compound, space group, functional, result
TiAuAl3, Fddd, ML-r2SCAN, plasma frequency 3.43 eV
Ag₈CuInSn₂, P4mm, ML-r2SCAN, plasma frequency 6.47 eV
Ba₂Mg₆Zn₃, Pbcn, ML-r2SCAN, plasma frequency 3.02 eV
Ge₃In₁₆Ni, P3m1, ML-r2SCAN+rVV10, plasma frequency 5.12 eV
As₂Rh₂Sr, I4/mmm, ML-r2SCAN, r2SCAN plasma frequency 4.09 eV
CrTh2N3, Immm, ML-r2SCAN, plasma frequency 2.30 eV
SrMg, R-3m, ML-r2SCAN, plasma frequency 3.90 eV
Mn₄S₄SbTe₆Zn₂, R3m, ML-r2SCAN, plasma frequency 1.68 eV
Al₅Ca₂Rh₃, Cmc2₁, ML-r2SCAN, plasma frequency 3.47 eV
CuPd₂Pt₅, I4/mmm, ML-r2SCAN, plasma frequency 5.26 eV
As₃Co₆PZn, P-6m2, ML-r2SCAN, plasma frequency 2.01 eV
Co₄ZnZr, F-43m, ML-r2SCAN, plasma frequency 3.77 eV